Estimates for ideal, clean interfaces

[ML-r²SCAN+rVV10] orthorhombic Co2Si(100)/cubic Cs2SnCl6(100) interface (remark: this method failed a lab check: work of separation): work of separation = 0.5 J m⁻²
[ML-r²SCAN+rVV10] tetragonal Hf3Ge(110)/monoclinic Ni3Sn4(100) interface: work of separation = 3.8 J m⁻²
[ML-r²SCAN+rVV10] P6/mmm LaZn5(0001) on Fm-3m Al(111): work of separation = 2.4 J m⁻²
[ML-r²SCAN+rVV10] hexagonal NiAs(10-11)/hexagonal Mg(0001) interface: work of separation = 2 J m⁻²
[ML-r²SCAN+rVV10] rhombohedral RbHoO2(10-14)/trigonal Nd2O2S(0001) interface: work of separation = 1 J m⁻²
[ML-r²SCAN+rVV10] Fm-3m NbN(100) on P-6m2 ZrTe(10-11): work of separation = 2 J m⁻²
[ML-r²SCAN+rVV10] CsCl-type YbIn(110)/Ruddlesden-Popper Ca3Ti2O7(100) interface (remark: this method failed a lab check: work of separation): work of separation = 1.1 J m⁻²
[ML-r²SCAN+rVV10] P-3m1 PtSe2(0001) on Fm-3m GeTe(111) (remark: this method failed a lab check: work of separation): work of separation = 0.4 J m⁻²
[ML-r²SCAN+rVV10] cubic PbS(111)/zinc-blende AlSb(111)B interface: work of separation = 1.1 J m⁻²
[ML-r²SCAN+rVV10] monoclinic TaAs2(20-1)/B20 PdGa(100) interface: work of separation = 1.8 J m⁻²
[ML-r²SCAN+rVV10] P63/mmc RhTe(10-11) on Pnma NiGe(101): work of separation = 2.4 J m⁻²
[ML-r²SCAN+rVV10] Cmcm YGe(111) on P42/mnm SnO2(100) (remark: this method failed a lab check: work of separation): work of separation = 2.1 J m⁻²